Surrogate-model predictions

compound; theory; remark; result
KTaO3(110)/Fe(110) interface; estimated r2SCAN+rVV10; this method failed a lab check: a work of adhesion's change between two substrates; ideal work of separation (W_sep) 1.24 J/m2
P63/mmc NiSb(10-10) on Fm-3m LaN(100); estimated r2SCAN+rVV10; this method failed a lab check: work of separation; separation work 1.18 J/m2
cubic MgPd(110) on hexagonal Ta2GaC(0001); estimated r2SCAN+rVV10; -; separation work 3.49 J/m2
rhombohedral Ni3Se2(01-12) on tetragonal CuInS2(101); estimated r2SCAN+rVV10; this method failed a lab check: work of separation; separation work 0.73 J/m2
tetragonal W5Si3(101) on tetragonal FePd(101); estimated r2SCAN+rVV10; -; separation work 3.91 J/m2
hexagonal Hf(0001) on monoclinic Ga2S3(010); estimated r2SCAN+rVV10; this method failed a lab check: work of separation; separation work 2.47 J/m2
orthorhombic SrNbO3(100) on rhombohedral Bi(01-12); estimated r2SCAN+rVV10; -; separation work 1.31 J/m2
rhombohedral LiPb(10-11) on tetragonal AgYTe2(100); estimated r2SCAN+rVV10; this method failed a lab check: work of separation; separation work 0.56 J/m2